Surrogate-model predictions

compound & system & theory & remark & transition level above valence band (0/-2) [eV] \\
\hline
baddeleyite-type hafnium dioxide & sulfur–nickel defect pair ($\mathrm{S_{O}}$–$\mathrm{Ni_{Hf}}$) & ML-predicted HSE06 & shallow levels aren't counted & 2.78 \\